Estimates for ideal, clean interfaces

ML-r2SCAN+rVV10 run on cubic ScS(100)/tetragonal Si₃Ge(110) [diamond structure (100)] (remark: this method failed a lab check: work of separation) finished: work per unit area to separate the interface into two free surfaces = 1.2 J/m²
ML-r2SCAN+rVV10 run on CoAl(110) on TaN(10−11) (ε-TaN structure) (remark: this method has passed no lab check, and failed one on pairs that react) finished: reversible work per unit area to separate the interface into two free surfaces = 3.2 J/m²
ML-r2SCAN+rVV10 run on hexagonal ZrB₂(101̄1)/fcc Pt(110) finished: work per unit area to separate the interface into two free surfaces = 4.8 J/m²
ML-r2SCAN+rVV10 run on P63/mmc MoSe2(0001) on Pnma GdScO3(001) finished: work per unit area to separate the interface into two free surfaces = 0.4 J/m²
ML-r2SCAN+rVV10 run on rhombohedral LiPb(101̄1)/hexagonal Nb₃Se₄(101̄0) finished: work per unit area to separate the interface into two free surfaces = 1.3 J/m²
ML-r2SCAN+rVV10 run on Pm-3m PdCu3(100) on Fm-3m ZrN(100) finished: work per unit area to separate the interface into two free surfaces = 2.6 J/m²
ML-r2SCAN+rVV10 run on cubic ScPd₃(110)/fcc Pd(110) finished: work per unit area to separate the interface into two free surfaces = 4.8 J/m²
ML-r2SCAN+rVV10 run on cubic YSe(100)/orthorhombic Sr₃Sn₂O₇(100) (remark: this method failed a lab check: work of separation) finished: work per unit area to separate the interface into two free surfaces = 1.7 J/m²
ML-r2SCAN+rVV10 run on rock salt-structured TiC(001) with a Ce(001) overlayer (remark: this method has passed no lab check, and failed one on pairs that react) finished: reversible work per unit area to separate the interface into two free surfaces = 2.4 J/m²
ML-r2SCAN+rVV10 run on P63/mmc PtSn(10-10) on C2/m HgCdO2(100) (remark: this method failed a lab check: work of separation) finished: work per unit area to separate the interface into two free surfaces = 0.9 J/m²
ML-r2SCAN+rVV10 run on L12 NbIr₃(100)/tetragonal AlInP₂(112) [zincblende (110)] (remark: this method failed a lab check: work of separation) finished: work per unit area to separate the interface into two free surfaces = 3.7 J/m²
ML-r2SCAN+rVV10 run on fcc Pd(100)/cubic CoGa(110) finished: work per unit area to separate the interface into two free surfaces = 3.9 J/m²
ML-r2SCAN+rVV10 run on cubic HfRu(110)/orthorhombic Ba₃P₄(100) (remark: this method failed a lab check: work of separation) finished: work per unit area to separate the interface into two free surfaces = 2.3 J/m²
ML-r2SCAN+rVV10 run on tugarinovite-structured MoO₂(010) with a La(001) overlayer (remark: this method has passed no lab check, and failed one on pairs that react) finished: reversible work per unit area to separate the interface into two free surfaces = 3 J/m²
ML-r2SCAN+rVV10 run on Pnma Ba3GeO(010) on F-43m GaP(100) finished: work per unit area to separate the interface into two free surfaces = 1.3 J/m²
ML-r2SCAN+rVV10 run on antifluorite Ir₂P(111)/tetragonal TeO₂(110) (remark: this method failed a lab check: work of separation) finished: work per unit area to separate the interface into two free surfaces = 1.5 J/m²